Provenance: each value below was estimated by a machine-learned model emulating the named method, and none was calculated or measured. Some random noise has been added.

In the ML-predicted DFT-r2SCAN description of the erbium arsenide/germanium(110) heterointerface hosting one Mo atom in an interstitial position (remark: an idealized interface), the bulk-to-interface transfer energy (dopant energy at the best interface site minus that in the semiconductor) is -2.4 eV.
Our ML-predicted DFT-r2SCAN estimate of the segregation energy (energy change on moving the dopant from inside the semiconductor to its most stable interface site) for one Pt atom in an interstitial position at the junction of Pt2Ge and silicon(100) (remark: an idealized interface) is -2.17 eV.
With ML-predicted DFT-r2SCAN, the best-site segregation energy for interstitial S at the plane of contact between titanium digermanide and silicon(111) (remark: an idealized interface) is -3.09 eV.
For the dopant segregation energy (positive if the dopant prefers the semiconductor interior to every interface site) for the Al_i defect located at the silicon(110)/ScNi2Ga (relaxed from COD 1523490) boundary (remark: an idealized interface), the ML-predicted DFT-r2SCAN value is -3.06 eV.
The predicted work of separation (relaxed, with the impurity staying on whichever surface gives the lower energy) for copper(001) on B-terminated titanium diboride (0001) (aluminium diboride type) with Cr impurities at 7.6e14 cm⁻² trapped beneath the film (remark: not checked against measurements), using ML-predicted DFT-r2SCAN, is 2.95 J/m².
In ML-predicted DFT-HSE06, the E_b (positive = bound) for neutral pair from neutral constituents associated with interstitial Pd next to interstitial Pt in 4H-SiC (P63mc) is 3.3 eV.
We report the ML-predicted DFT-HSE06 binding energy (positive if they attract) (between neutral defects) for Au on Cd's site next to interstitial Co in zinc-blende CdTe (F-43m) as 1.82 eV.
We report the ML-predicted DFT-r2SCAN relaxed film-substrate work of separation for an overlayer of osmium(0001) on tantalum hemicarbide (01-12) (anti-CdI2 type) with Cl impurities at 3.3e14 cm⁻² at the buried interface (remark: not checked against measurements) as 1.83 J/m².
The table lists the ML-predicted DFT-HSE06 binding energy (positive if they attract) (between neutral defects) for barium on a lattice site adjacent to a monovacancy in Si (silicon) as about 3.2 eV.
